Estimates, from a fitted model

Columns: ML-estimated thermal conductivity λ [W/(cm K)]; ML-estimated highest phonon frequency [cm⁻¹]; ML-estimated melting point [kelvin]
CrOH | 0.072 1845 1080
Tl₃PbSe₃Ag | 0.00311 157 860
Ba₃MoP₀.₉₂V₀.₀₈O₈.₅ | 0.0152 1124 1614
NaSrP₃O₉ | 0.0140 1236 1194
Co(MoSe2)2 | 0.0229 305 1304
P₂Ti₃O₁₁ | 0.0432 1201 1276
OsMoB | 0.232 559 2400
KSb₀.₉₅S₂Cl₀.₀₅ | 0.0111 341 800
CdPbF₆ | 0.0254 540 861
CrHf₀.₂Zr₀.₈Te₃ | 0.0097 253 1382
Nd₄Si₃O₁₂ | 0.0188 969 2017
Zn0.7896Hg0.0504Be0.04Mg0.12Se | 0.0209 407 1490
Mg₃Ga₂Si₃O₁₂ | 0.0399 1024 1888
Fe₃Ge₂Te₆ | 0.0171 282 922
ScNbSe4 | 0.0243 310 1459
orthorhombic AgTbSe₂ (Pnma, orthorhombic) | 0.0087 190 1431
HfMnSi | 0.063 414 2082
EuPt₅Ge₃ | 0.090 268 1472
KAg₉O₅ | 0.0108 545 1024
Mg₇Ga₂Si₅O₂₀ | 0.0410 1010 1871
Cu₃NbS₃.₇Se₀.₃ | 0.0319 434 1392
Sn₀.₀₉₉₇Ge₀.₈₉₇₃Te | 0.0123 155 822
Ni₀.₉₅Cu₀.₀₅Sb₃ | 0.163 227 928
Cu3NbS3.5Se0.5 | 0.0284 436 1382